Read every value below as a machine-learned estimate of what the stated method would give, not as a calculation or measurement. Some random noise has been added.

For a single Hf interstitial in the interfacial region of amorphous TaYO4/Si(001) (remark: an idealized interface; a learned potential made the glass), we find the ML-r2SCAN segregation energy (best interface site versus semiconductor bulk, negative values favour pile-up) to be -1.5 eV.
For the defect-pair binding energy of a pair of adjacent defects in bixbyite Sc2O3 comprising interstitial Fe and Cl occupying one O site (remark: all defects neutral), ML-HSE06 yields -1.17 eV.
According to ML-HSE06, the defect-pair binding energy (all species neutral, positive for attraction) for vanadium at an interstitial site next to the Ni interstitial in HfO2 (Pca21) equals about 0.3 eV.
Based on ML-r2SCAN+rVV10, the relaxed work of separation for a film of Pd(111) on Hf-ended SrHfO3(101) (orthorhombic perovskite structure) with 3.0 atoms of Cl per square nanometre at the interface (remark: this method failed a lab check: a work of adhesion's change between two substrates) is estimated at 0.7 J/m².
Estimated total binding energy (fully separated minus clustered, neutral charge states throughout) for a dopant-vacancy complex of composition Se4V in silicon (ML-HSE06): 10.83 eV.
For As occupying one Si site at the junction of TaNi2 (relaxed from COD 1522278) and Si(111) (remark: an idealized interface), the ML-r2SCAN interface segregation energy (lowest-energy interface site minus semiconductor bulk site) is -0.9 eV.
Property: pair binding energy; system: interstitial Ru trapped at a single La vacancy in hexagonal La2O3 (remark: all defects neutral); ML-HSE06 value: 5.5 eV.
The ML-r2SCAN number for the relaxed work of separation of a film of NiAl(110) on anti-CdI2-type Ta2C(01-12) with O at 0.67 monolayer coverage at the interface (remark: not checked against measurements) is 1.11 J/m².
When the Ir(111)/rhenium diboride-type ReB2(10-10) stack with H at 1/4 monolayer coverage between the layers (remark: this method has passed no lab check, and failed one on pairs that react) is treated with ML-r2SCAN+rVV10, the relaxed adhesion energy (work per area to split the interface, minimized over which surface keeps the impurity) is 3.6 J/m².
